Crystal & Symmetry & Functional & Remark & Result \\
\hline
Li3BS3 & Pnma & ML-r²SCAN & - & compressional wave velocity 5.32 km/s \\
Ba4HfMg4Fe7 & P-6 & ML-r²SCAN & - & density 4.97 g cm⁻³ \\
Bi (0001) on a δ-MoN-structured MoN (10−11) substrate & - & ML-r2SCAN+rVV10 & this method failed a lab check & work of adhesion (capped at twice the metal surface energy) 0.61 J/m² \\
Zr2GaAg & P4/mmm & ML-r²SCAN & - & spectral position of the reflectivity minimum 464 nm \\
Mg30BaMnO32 & P4/mmm & ML-r2SCAN+U & - & effective hole mass along the crystallographic c axis 8.7 mₑ \\
Sr2Ta6O15(TeO3)2 & C2/m & ML-r2SCAN shifted to the HSE06 gap & - & limiting efficiency of a 0.5-micrometre-thick solar cell based on the direct absorption spectrum 0.0 % \\
Hf5Pd4Ag & Cc & ML-r²SCAN & - & interband part of Im ε(ω) at a photon energy of 1.25 eV 30.4 \\
RbLiCeCl6 & P-31c & ML-HSE06 & - & predicted smallest same-k valence-to-conduction gap with SOC 3.13 eV \\
TmCrO3 & Pnma & ML-r2SCAN+U & 4f levels left out & pressure derivative of the band gap 6 meV/GPa \\
Na4ZnU3N8 & R-3m & ML-r2SCAN shifted to the HSE06 gap & - & Δn at 589 nm 0.67 \\
Ca3Y3Pt4 & Amm2 & ML-r²SCAN & - & reflectivity (450 nm) 43.5 % \\
Ag4Te7 & P-42m & ML-r2SCAN+rVV10 & - & daylight transmission at 10 nm thickness 51.1 % \\
Ca2ZnSc3 & Cm & ML-r²SCAN & - & smallest principal plasma frequency 1.18 eV \\
Nd3Sb4S3 & Pm & ML-r2SCAN+rVV10 & 4f moments left out & magnetic moment 0.000 Bohr magnetons per atom \\
La3SbSe6 & Cmc21 & ML-r2SCAN + spin-orbit coupling & - & spin splitting of the valence band 8.35 meV \\
Cu3VS4 & P6_3/m & ML-r2SCAN+U & - & saturation magnetic polarisation Js 0.004 T \\